Machine-learning estimates for known or invented materials (not first-principles results):

Calculations on a-As35Se50S15 with ML-r2SCAN with HSE06's shift (remark: a learned potential made the glass; this method failed a lab check) yield an estimated Tauc gap of 1.64 eV.
Calculations on amorphous 54ZrO2-46TiO2 (mol%) with ML-r2SCAN with HSE06's shift (remark: a learned potential made the glass; this method failed a lab check) yield an estimated Tauc gap of 4.24 eV.
With ML-r2SCAN with HSE06's shift, we obtain for amorphous Fe40La33Hf27 oxide (remark: a learned potential made the glass; this method failed a lab check) an estimated Tauc gap of 4.39 eV.
With ML-r2SCAN with HSE06's shift, we obtain for a-Ga28Se72 (remark: a learned potential made the glass; this method failed a lab check) an estimated Tauc gap of 1.42 eV.
Calculations on amorphous Ta78Zr19Co3 oxide with ML-r2SCAN with HSE06's shift (remark: a learned potential made the glass; this method failed a lab check) yield an estimated Tauc gap of 4.66 eV.
With ML-r2SCAN with HSE06's shift, we obtain for amorphous 56.2Al2O3-34.4ZrO2-9.4TiO2 (mol%) (remark: a learned potential made the glass; this method failed a lab check) an estimated Tauc gap of 4.53 eV.
With ML-r2SCAN with HSE06's shift, we obtain for amorphous 55.3B2O3-20.2P2O5-24.6ZnO (mol%) (remark: a learned potential made the glass; this method failed a lab check) an estimated Tauc gap of 6.58 eV.
With ML-r2SCAN with HSE06's shift, we obtain for amorphous 75.5Ta2O5-13.2Nb2O5-11.3ZrO2 (mol%) (remark: a learned potential made the glass; this method failed a lab check) an estimated Tauc gap of 4.49 eV.
Calculations on amorphous Si71Sr29 oxynitride with 21% N with ML-r2SCAN with HSE06's shift (remark: a learned potential made the glass; this method failed a lab check) yield an estimated Tauc gap of 5.43 eV.
With ML-r2SCAN with HSE06's shift, we obtain for a-La0.77Sc0.23O1.128N0.248 (remark: a learned potential made the glass; this method failed a lab check) an estimated Tauc gap of 3.23 eV.
With ML-r2SCAN with HSE06's shift, we obtain for a-In9Se91 (remark: a learned potential made the glass; this method failed a lab check) an estimated Tauc gap of 1.31 eV.
With ML-r2SCAN with HSE06's shift, we obtain for amorphous Te68Nb27Ti5 oxide (remark: a learned potential made the glass; this method failed a lab check) an estimated Tauc gap of 3.58 eV.